# Predictions of a model fitted to DFT

Compound, Space group, Theory, Unscreened plasma energy of free electrons [eV]
TiFe3Pd4, P4/mmm, ML-r²SCAN, 4.54
Gd3Pd8Si, Cmcm, ML-r²SCAN, 3.02
Mn, P63/mmc, ML-r²SCAN, 3.51
Y3Ga3Al, C2/m, ML-r²SCAN, 2.29
Pd8AsP2, C2/m, ML-r²SCAN, 3.95
Y2Co3Al, R-3m, ML-r²SCAN, 3.24
Zr3Ti14Zn4In7Mo7, Cmmm, ML-r²SCAN, 2.22
Ti3Nb3CN3, P6_3mc, ML-r²SCAN, 3.01